Estimates for ideal, clean interfaces

tetragonal Zr2Si(101)/rock-salt LiI(100) interface by ML-r2SCAN+rVV10 (remark: this method failed a lab check: work of separation) -> ideal work of separation (W_sep) 0.84 J m-2
P-31m Ta2N(10-10) on F-43m BN(100) by ML-r2SCAN+rVV10 (remark: this method failed a lab check: work of separation) -> ideal work of separation (W_sep) 4.75 J m-2
hexagonal TaB2(0001)/hexagonal Ba4Ta2O9(0001) interface by ML-r2SCAN+rVV10 (remark: this method failed a lab check: work of separation) -> ideal work of separation (W_sep) 0.69 J m-2
monoclinic CoGe(100)/fcc Rh(100) interface by ML-r2SCAN+rVV10 -> ideal work of separation (W_sep) 3.94 J m-2
orthorhombic Ba2PdF6(100)/cubic CaS(100) interface by ML-r2SCAN+rVV10 -> ideal work of separation (W_sep) 0.89 J m-2
Pm-3m LaPb3(110) on Pm-3m LaPd3(110) by ML-r2SCAN+rVV10 -> ideal work of separation (W_sep) 2.35 J m-2
tetragonal SrHCl(001)/tetragonal AlGaAs2(001) [zincblende (100)] interface by ML-r2SCAN+rVV10 -> ideal work of separation (W_sep) 0.46 J m-2
orthorhombic Pd3Te2(110)/orthorhombic ZrTe5(010) interface by ML-r2SCAN+rVV10 -> ideal work of separation (W_sep) 0.62 J m-2
tetragonal Zr3Te(110)/cubic ZrOS(110) interface by ML-r2SCAN+rVV10 (remark: this method failed a lab check: work of separation) -> ideal work of separation (W_sep) 2.65 J m-2
cubic Cs2SnCl6(111)/orthorhombic Ag2GeS3(100) interface by ML-r2SCAN+rVV10 -> ideal work of separation (W_sep) 0.24 J m-2
cubic ScS(100)/monoclinic NbSe3(001) interface by ML-r2SCAN+rVV10 -> ideal work of separation (W_sep) 1.15 J m-2
P63/mmc ZrNi3(10-10) on P4/mmm BaNb4O6(100) by ML-r2SCAN+rVV10 -> ideal work of separation (W_sep) 3.31 J m-2
fcc Pt(100)/tetragonal AgAlSe2(110) interface by ML-r2SCAN+rVV10 (remark: this method failed a lab check: work of separation) -> ideal work of separation (W_sep) 2.29 J m-2
Im-3m W(100) on Pm-3m TiTc(111) by ML-r2SCAN+rVV10 -> ideal work of separation (W_sep) 6.35 J m-2
L12 VIr3(110)/orthorhombic InGaN2(100) [wurtzite (11-20)] interface by ML-r2SCAN+rVV10 (remark: this method failed a lab check: work of separation) -> ideal work of separation (W_sep) 2.82 J m-2
Fe(110) on Sc2Si2O7(110) (thortveitite type) by ML-r2SCAN+rVV10 (remark: this method failed a lab check: a work of adhesion's change between two substrates) -> separation work 1.22 J m-2
rhombohedral KTbS2(10-14)/tetragonal InGaP2(100) [zincblende (110)] interface by ML-r2SCAN+rVV10 -> ideal work of separation (W_sep) 0.61 J m-2
L12 VIr3(100)/tetragonal HfO2(100) interface by ML-r2SCAN+rVV10 (remark: this method failed a lab check: work of separation) -> ideal work of separation (W_sep) 2.41 J m-2
cubic Pd3Sn(100)/cubic ZrRu(100) interface by ML-r2SCAN+rVV10 -> ideal work of separation (W_sep) 4.59 J m-2
pyrite-type PdAs2(110)/hexagonal SrAs(10-10) interface by ML-r2SCAN+rVV10 (remark: this method failed a lab check: work of separation) -> ideal work of separation (W_sep) 1.69 J m-2
cubic CoGa(110)/tetragonal Ba2CaWO6(112) interface by ML-r2SCAN+rVV10 (remark: this method failed a lab check: work of separation) -> ideal work of separation (W_sep) 1.36 J m-2
half-Heusler YNiSb(110)/antiperovskite K3AuO(110) interface by ML-r2SCAN+rVV10 -> ideal work of separation (W_sep) 1 J m-2
R-3m LiPb(11-20) on I4/mmm Bi2O2Se(103) by ML-r2SCAN+rVV10 (remark: this method failed a lab check: work of separation) -> ideal work of separation (W_sep) 0.94 J m-2
P-6m2 WN(10-10) on R3m NiS(02-21) by ML-r2SCAN+rVV10 -> ideal work of separation (W_sep) 0.83 J m-2
orthorhombic ZrGeTe4(010)/tetragonal BaSrTi2O6(100) [perovskite (110)] interface by ML-r2SCAN+rVV10 -> ideal work of separation (W_sep) 0.32 J m-2
γ′-Cu3Al(021)/cubic BaSnO3(100) interface by ML-r2SCAN+rVV10 (remark: this method failed a lab check: work of separation) -> ideal work of separation (W_sep) 1.96 J m-2
cubic Cu3TaSe4(100)/orthorhombic Sb2S3(101) interface by ML-r2SCAN+rVV10 -> ideal work of separation (W_sep) 0.52 J m-2
fcc Cu(100)/ferroelectric orthorhombic HfO2(110) interface by ML-r2SCAN+rVV10 (remark: this method failed a lab check: work of separation) -> ideal work of separation (W_sep) 1.52 J m-2
tetragonal Ti5Se4(100)/orthorhombic Cu2SnTe3(010) interface by ML-r2SCAN+rVV10 -> ideal work of separation (W_sep) 0.91 J m-2
hexagonal Hf(10-10)/hexagonal La(0001) interface by ML-r2SCAN+rVV10 -> ideal work of separation (W_sep) 2.63 J m-2
hexagonal Zr5Si3(10-11)/hexagonal Sc5Ge3(10-10) interface by ML-r2SCAN+rVV10 -> ideal work of separation (W_sep) 2.98 J m-2
cubic LaSe(100)/tetragonal CuBSe2(101) interface by ML-r2SCAN+rVV10 (remark: this method failed a lab check: work of separation) -> ideal work of separation (W_sep) 1.13 J m-2